Surrogate-model predictions (not first-principles results)

Q: What does ML-r2SCAN+rVV10 shifted to the HSE06 gap give for C₂₀H₁₉Br in Pc, no. 7?
A: The refractive index nc at 589 nm is 1.88.

Q: What does ML-r2SCAN shifted to the HSE06 gap give for CaAlIO6 in P-31c?
A: The refractive index nc at 589 nm is 1.75.

Task: estimate the ML-r2SCAN+rVV10 shifted to the HSE06 gap result for CsSrCaIn2PbBr9 in R3.
Answer: refractive index nc at 589 nm 2.03

Task: estimate the ML-r2SCAN+rVV10 shifted to the HSE06 gap result for K₂PtCl₆ (potassium platinum chloride) in R3̄, no. 148.
Answer: refractive index nc at 589 nm 2.01

Q: What does ML-r2SCAN+U shifted to the HSE06 gap give for BaTiF₆ (barium titanium fluoride) in R3̄m, no. 166?
A: The refractive index nc at 589 nm is 1.63.

Task: estimate the ML-r2SCAN shifted to the HSE06 gap result for Ba₃Li₃Hf₇F₃₇ (barium lithium hafnium fluoride) in I4/m, no. 87.
Answer: refractive index nc at 589 nm 1.55

Q: What does ML-r2SCAN+U shifted to the HSE06 gap give for CsNaBe₂I₆Cl₆ in R3̄, no. 148?
A: The refractive index nc at 589 nm is 2.32.

Q: What does ML-r2SCAN+rVV10 shifted to the HSE06 gap give for Sr₂ScGaTe₅ (strontium scandium gallium telluride) in P1̄, no. 2?
A: The refractive index nc at 589 nm is 3.28.